Machine-learning estimates for possibly hypothetical materials.

crystal  symmetry  case  functional  remark  result
ordered Sc0.125Al0.875N  Cm, no. 8  Zn substituting for Sc  ML-r2SCAN with HSE06 band edges  further charges may be stable  transition level above valence band (0/-1) 1.35 eV
ordered AlSb0.5As0.5  P-4m2, no. 115  Al_i diffusion, ion charge: 3, path: the easiest  ML-HSE06 on a learned potential's paths  -  migration barrier 0.67 eV
glassy Se42S28Ge16As14  -  -  ML-DFT-HSE06  a learned potential made the glass  predicted gap without tail states 2.59 eV
Pm-3m BaZrO3(100) on P-4m2 Ga2AsP(112) [zincblende (110)]  -  -  ML-r2SCAN+rVV10 with HSE06 band edges  -  valence offset (film less substrate) -2.15 eV